Estimates for ideal, clean interfaces

Pmn21 TaIrTe4(001) on F-43m GaAs(100) / ML-predicted r2SCAN+rVV10 (remark: this method failed a lab check: work of separation) / work of separation 0.45 J/m²
LaS(100) [Fm3̄m] deposited on MoP(101̄1) [P6̄m2] / ML-predicted r2SCAN+rVV10 / work of separation 2.45 J/m²